monoclinic BiF5Sr (C2/c) by ML-HSE -> clamped-ion dielectric permittivity ε(∞) 2.53
tetragonal MnO8Ra4Ti (I4/mmm) by ML-PBEsol+U -> clamped-ion dielectric permittivity ε(∞) 6.23
Cs2Rb6AuTl6In5 (R-3) by ML-r²SCAN -> optical dielectric constant calculated with r2SCAN 11.5
monoclinic CoLi2Mo2O8 (P2_1/c) by ML-r²SCAN+U and HSE06 -> clamped-ion dielectric permittivity ε(∞) 3.60
cubic Cu3LiS4Ti (P-43m) by ML-r²SCAN -> clamped-ion dielectric permittivity ε(∞) 6.07
monoclinic BCaLaS4 (P2_1/m) by ML-HSE -> clamped-ion dielectric permittivity ε(∞) 5.53
triclinic C7H14N4OS (P-1) by ML-r²SCAN -> clamped-ion dielectric permittivity ε(∞) 2.79
Ta2V2Sb5Ir5 (I-4) by ML-r²SCAN -> clamped-ion dielectric permittivity ε(∞) 18.7
tetragonal B3C16GaN12O4Rb4 (I4_1/a) by ML-r²SCAN -> clamped-ion dielectric permittivity ε(∞) 2.29
monoclinic SrC2N4H2 (C2/c) by ML-r²SCANh -> clamped-ion dielectric permittivity ε(∞) 2.88
triclinic Ba4Mg4MnO10Pt (P-1) by ML-HSE -> clamped-ion dielectric permittivity ε(∞) 4.09
tetragonal Ca3O6Sc2 (I4/mmm) by ML-r²SCAN -> clamped-ion dielectric permittivity ε(∞) 3.84
triclinic As2K2Mg9O21Zn6 (P-1) by ML-r²SCAN+U and HSE06 -> clamped-ion dielectric permittivity ε(∞) 3.15
rhombohedral AgB8Hf2In5O24 (R-3) by ML-r²SCAN -> optical dielectric constant calculated with r2SCAN 3.47
orthorhombic Bi2CaO6Si (Pna2_1) by ML-HSE06, on the structure from r²SCAN -> HSE06 electronic dielectric constant 4.05
tetragonal H3LiZn (I4/mmm) by ML-r²SCAN -> optical dielectric constant calculated with r2SCAN 4.01